To the reader: each result here is what a machine-learned model estimates the named functional would give, not a calculation or measurement. Some random noise has been added.

With exchange and correlation described by ML-estimated r²SCAN+rVV10, the relaxed work of separation (impurity left on the energetically preferred surface) for the Cd(0001)/LaOBr(001) junction incorporating Mn impurities at 4.7e14 cm⁻² (remark: this method failed a lab check: a work of adhesion's change between two substrates) is 0.25 J/m^2.
In the ML-estimated r2SCAN description of the Zn_Si substitutional defect located at the SiGe(110)/LaSi₂ boundary (remark: an idealized interface), the segregation energy (negative when the best interface site is more stable than a site inside the semiconductor) is about -1.3 eV.
The entry for substitutional Ga at the boundary between SiGe(100) and a film of Os (remark: an idealized interface) records the ML-estimated r2SCAN dopant segregation energy (positive if the dopant prefers the semiconductor interior to every interface site) as -1.0 eV.
Estimated work of separation for the In(101)/Al-terminated Ta₂AlC(0001) junction incorporating F at 7.2 atoms per nm² (remark: not checked against measurements) (ML-estimated r2SCAN): about 0.90 J/m^2.
If you need the binding energy (positive if they attract) (between neutral defects) for As on O's site next to interstitial Li in rhombohedral LaAlO3 (R-3c), ML-estimated HSE06 gives about 3.6 eV.
The ML-estimated r2SCAN functional places the segregation energy (negative when the best interface site is more stable than a site inside the semiconductor) for substitutional Te on the Si site placed at the alpha-FeSi₂-on-Si(100) interface (remark: an idealized interface) at -1.80 eV.
Note on an overlayer of Cr(110) on Ta₂O₅(111) with 5.0 Cl atoms per square nanometre at the buried interface (remark: this method failed a lab check: a work of adhesion's change between two substrates): work of separation with ML-estimated r²SCAN+rVV10 is 0.4 J/m^2.
Result for the F interstitial at the Pt₂Si/Si(110) interface (remark: an idealized interface), ML-estimated r2SCAN level, interfacial segregation energy (energy at the preferred interface site, taking the semiconductor interior as zero): -0.7 eV.
For one F atom in an interstitial position at the interface that SiGe(110) forms with Al (remark: an idealized interface), the bulk-to-interface segregation energy at the ML-estimated r2SCAN level of theory is -1.6 eV.
We report the ML-estimated r2SCAN relaxed work of adhesion for the Sn(100)/polar orthorhombic hafnia-type ZrO₂(210) junction incorporating 1/3 ML of N (remark: not checked against measurements) as 0.9 J/m^2.
